Surrogate-model predictions

Crystal, Symmetry, Case, Theory, Remark, Result
4H-SiC, P63mc, Cl on C's site next to Pd on C's site, ML-HSE, -, binding energy Eb for Cl_C^+1 + Pd_C^-1 ⇌ (Cl_C-Pd_C)^0 (energy released on pairing) 1.66 eV
monoclinic HfO2, P21/c, Cd on Hf's site next to interstitial C, ML-HSE, shallow levels aren't counted, acceptor level (0/-1) above Ev 3.47 eV
monoclinic zirconia, -, "interstitial Ru (Ru_i) diffusion, q=+2", ML-predicted r²SCAN, -, migration barrier 3.61 eV
diamond cubic silicon, Fd-3m, Bi–Cu defect pair (Bi_Si–Cu_i), surrogate HSE, -, binding energy Eb for neutral pair from neutral constituents (energy released on pairing) 0.31 eV
ordered Hf0.5Zr0.5O2, Pc, "Y–Li defect pair (Y_Zr–Li_i), long-range-ordered alloy", estimated HSE, shallow levels aren't counted, donor level (+1/0) above Ev 0.47 eV
diamond-cubic carbon, -, "interstitial Cr (Cr_i) diffusion, q=0", surrogate r²SCAN, -, migration barrier 2.65 eV
rutile GeO2, P42/mnm, Ag on Ge's site next to a vacancy of O, estimated HSE, shallow levels aren't counted, transition level (-1/-3) above Ev 3.61 eV
CuAu-I ordered In0.5Ga0.5As, P-4m2, "Al–vacancy defect pair (Al_Ga–V_In), long-range-ordered alloy", ML-estimated HSE, -, binding energy Eb for Fermi level in the middle of the gap (energy released on pairing) 0.07 eV
bixbyite indium oxide, -, Cl–Co defect pair (Cl_O–Co_i), ML-predicted HSE, shallow levels aren't counted, triple donor level (+3/+2) above Ev 1.52 eV
wurtzite gallium nitride, P63mc, F–Fe defect pair (F_i–Fe_i), ML-estimated HSE, shallow levels aren't counted, double donor level (+2/+1) above Ev 0.48 eV
beta-gallium oxide, -, Ag–W defect pair (Ag_Ga–W_Ga), ML-estimated HSE, shallow levels aren't counted, acceptor level (0/-1) above Ev 3.18 eV
α-alumina, R-3c, Ge–Lu defect pair (Ge_Al–Lu_Al), ML-estimated HSE, shallow levels aren't counted, transition level (-1/-3) above Ev 7.45 eV
alpha-quartz silica, -, F–K defect pair (F_O–K_i), estimated HSE, -, binding energy Eb for Fermi level at the valence band maximum (energy released on pairing) -0.86 eV
wurtzite aluminum nitride, P63mc, S–O defect pair (S_N–O_i), estimated HSE, -, binding energy Eb for Fermi level in the middle of the gap (energy released on pairing) 0.79 eV
wurtzite zinc oxide, -, "interstitial Ba (Ba_i) diffusion, q=+2", ML-estimated r²SCAN, -, migration barrier 0.68 eV
zinc blende Si0.5Ge0.5, -, "Zr–F defect pair (Zr_Ge–F_i), long-range-ordered alloy", ML-HSE, -, binding energy Eb for Zr_Ge^0 + F_i^-1 ⇌ (Zr_Ge-F_i)^-1 (energy released on pairing) 0.54 eV
cassiterite (tin dioxide), -, pair made of F at the O position and a vanadium interstitial defect, ML-estimated HSE, shallow levels aren't counted, transition level (+4/+3) above Ev 1.62 eV
zinc blende gallium arsenide, -, Ga–Ti defect pair (Ga_As–Ti_Ga), estimated HSE, -, binding energy Eb for Fermi level in the middle of the gap (energy released on pairing) 1.03 eV
MoS2, P63/mmc, "Al migration by the interstitial mechanism, bulk 2H, charge +3", ML-estimated HSE, -, migration barrier 1.17 eV